# Learned estimates of DFT results for real and hypothetical materials

[ML-r2SCAN+rVV10] P6/mmm NbB2(10-11) on P-3m1 La2O3(01-11) (remark: this method failed a lab check): interface separation energy = 1.2 J/m^2
[ML-r2SCAN+rVV10] cubic TaN (100) grown on cubic Ca (111) (remark: this method failed a lab check): interface separation energy = 1.7 J/m^2